Approximate values from a learned model for known or invented materials (not simulated directly).

With ML-r2SCAN+rVV10 with HSE06 band edges, we obtain for a trirutile MgSb$_2$O$_6$ (100)/trigonal Te (10$\bar{1}$0) stack a VBM of MgSb$_2$O$_6$ relative to Te of -3.5 eV. With ML-r2SCAN, we obtain for a (301) slab of Y$_3$AlC$_3$ (space group No. 62) (from the bulk band edges) an ionization energy of 3.2 eV. Calculations on YTa$_2$NbO$_6$ (space group No. 10) with ML-r2SCAN+U (remark: without LO-TO splitting) yield a highest optical phonon frequency at Γ of 707 cm^-1. With ML-HSE06 with spin–orbit coupling, we obtain for In0.75Al0.25P/MgS0.25Se0.75 on InAs(001) (remark: this method failed a lab check) a CBM of MgS$_{0.25}$Se$_{0.75}$ relative to In$_{0.75}$Al$_{0.25}$P of 0.6 eV. Calculations on a (11$\bar{1}$) slab of CrFe$_6$Al$_3$ (space group No. 11) with ML-r2SCAN yield a F adsorption energy (r2SCAN) of -1.5 eV. Calculations on a (101) slab of Nb$_2$FeRuSb$_2$ (space group No. 6) with ML-r2SCAN yield a surface energy per unit area of 2.0 J/m². Calculations on Pd (001) on top of valentinite-structured Sb$_2$O$_3$ (100) with ML-r2SCAN+rVV10 (remark: this method failed a lab check) yield an interface separation energy of 1.0 J/m². Calculations on Ba0.5Sr0.5ZrO3/Ba0.5Sr0.5HfO3 on SrHf0.75Ti0.25O3(001) with an ML model of a dielectric-dependent hybrid with spin–orbit coupling (remark: this method failed a lab check) yield a VBM of Ba$_{0.5}$Sr$_{0.5}$ZrO$_3$ relative to Ba$_{0.5}$Sr$_{0.5}$HfO$_3$ of 0.0 eV. Calculations on a (10$\bar{1}$1) slab of Sn$_2$Te$_3$ (space group No. 162) with ML-r2SCAN+rVV10 yield an E$_{vac}$ − E$_F$ of 4.8 eV. Calculations on PbFCl-type strontium fluoroiodide (for T = 300 K) with ML-r2SCAN yield a lattice thermal conductivity κ$_{pure}$ of isotopically pure material of 2.1 W/m·K. With ML-r2SCAN+rVV10 with HSE06 band edges, we obtain for Fm-3m RbCl(100) on C2/c Ta2O5(100) a VBM of RbCl relative to Ta$_2$O$_5$ of 0.6 eV. With ML-r2SCAN, we obtain for the (Yb_Ag + Ag_Yb) defect complex in Yb$_2$Ag$_7$ (space group No. 63) (charge: 0) an energy cost of swapping two nearby atoms of 1.1 eV.